compound	symmetry	case	theory	remark	result
BaSrCr2O8	I-4c2	-	ML-r²SCANh	without LO-TO splitting	ω_max(Γ) 970 1/cm
In0.25Ga0.75As0.25P0.75/Zn0.8125Cd0.1875Se0.5625Te0.4375 heterojunction grown on GaAs(001)	-	-	ML-HSE06 + spin-orbit coupling	this method failed a lab check	Ec(second layer) - Ec(first layer) 0.07 eV
Ni(100)/1L Sb2Te3 contact	-	-	ML-r²SCAN+rVV10	-	unrelaxed work of separation W_sep 2.68 J m⁻²
Y2UO6	No. 136	-	ML-DFT-r2SCAN	-	lattice contribution to the thermal conductivity at 300 K (directional average, single isotope per element, r2SCAN + BTE) 8.5 W/m-K
(1 1 0)-oriented GdPt surface	No. 221	-	ML-RPBE	-	nitrogen adsorption energy calculated with the RPBE functional -0.29 eV
ordered ScHf0.25Zr0.75	No. 12	-	ML-DFT-r2SCAN	-	E_f 0.07 eV/atom
Mg2Ca2La2S	No. 139	-	ML-r²SCAN+rVV10	-	E_f -0.66 eV/atom
La8YIn7Co7Pt4	No. 127	In and Co on each other's sites, charge: 0	ML-DFT-r2SCAN	-	energy required to interchange two atoms on nearby lattice sites 0.91 eV
V3Fe2Pd3Sn3	No. 186	-	ML-DFT-r2SCAN	-	bulk modulus K 127 GPa
In0.5Ga0.5P/Al0.3125Ga0.6875P on GaAs(001)	-	-	ML-HSE06 + spin-orbit coupling	this method failed a lab check	Ec(second layer) - Ec(first layer) -0.21 eV
I-42m Cu2CdSnS4(001) with a Fm-3m NaBr(100) overlayer	-	-	ML-r²SCAN+rVV10 with HSE06 band edges	-	Ev(film) - Ev(substrate) -1.91 eV
V6PSb	Pm-3	(111) surface	ML-DFT-r2SCAN	-	work function φ 3.91 eV